Approximate values from a learned model for known or invented materials

We ran ML-r2SCAN, quasi-harmonic to first order on Ta2Pd9Ga (space group P4/mmm) and found that its direction-averaged linear expansion coefficient αL(300 K) computed with the r2SCAN functional is 11 ×10⁻⁶ K⁻¹. When ZnGaPS (space group Pmm2) is calculated with ML-r2SCAN+rVV10, quasi-harmonic to first order, the direction-averaged linear expansion coefficient αL(300 K) computed with the r2SCAN functional is 6 ×10⁻⁶ K⁻¹. We ran ML-r2SCAN on Zr21C3N7 (space group I4/m) and found that its orientation-averaged linear expansion coefficient α(300 K) is 6 ×10⁻⁶ K⁻¹. When PtGeSe (space group Pca2_1) is calculated with ML-r2SCAN, quasi-harmonic to first order, the direction-averaged linear expansion coefficient αL(300 K) computed with the r2SCAN functional is 8 ×10⁻⁶ K⁻¹. When CdGa12P12S (space group R3) is calculated with ML-r2SCAN, the orientation-averaged linear expansion coefficient α(300 K) is 6 ×10⁻⁶ K⁻¹. We ran ML-r2SCAN, quasi-harmonic to first order on CrNiC (space group Pmn2_1) and found that its direction-averaged linear expansion coefficient αL(300 K) computed with the r2SCAN functional is 8 ×10⁻⁶ K⁻¹. When Yb4Tm2Ni3As3 (space group P1) is calculated with ML-r2SCAN, quasi-harmonic to first order, the direction-averaged linear expansion coefficient αL(300 K) computed with the r2SCAN functional is 12 ×10⁻⁶ K⁻¹. When LiZr4Zn7 (space group P2/m) is calculated with ML-r2SCAN, quasi-harmonic to first order, the direction-averaged linear expansion coefficient αL(300 K) computed with the r2SCAN functional is 13 ×10⁻⁶ K⁻¹. When Sr11Lu24HgO48 (space group Imm2) is calculated with ML-r2SCAN, the orientation-averaged linear expansion coefficient α(300 K) is 7 ×10⁻⁶ K⁻¹. We ran ML-r2SCAN+rVV10, quasi-harmonic to first order on Cs4In3AlSi2Sb8 (space group P2_12_12) and found that its direction-averaged linear expansion coefficient αL(300 K) computed with the r2SCAN functional is 16 ×10⁻⁶ K⁻¹. When Mo2Rh (space group P4_2/mnm) is calculated with ML-r2SCAN, quasi-harmonic to first order, the direction-averaged linear expansion coefficient αL(300 K) computed with the r2SCAN functional is 7 ×10⁻⁶ K⁻¹. When YHfNi2 (space group P4/mmm) is calculated with ML-r2SCAN, the orientation-averaged linear expansion coefficient α(300 K) is 11 ×10⁻⁶ K⁻¹.